A fitted model's guesses for known or invented materials (not first-principles results).

With ML-r2SCAN+rVV10 with HSE06 band edges, we obtain for 1L BiOCl on a RuO₂(110) electrode (remark: this method failed a lab check) an Ec − EF at the interface of 0.5 eV.
Calculations on NdGdV₂Ga₆ (Pm) with ML-GGA-PBEsol yield an electron-phonon resistivity at 300 K of 82 micro-ohm cm.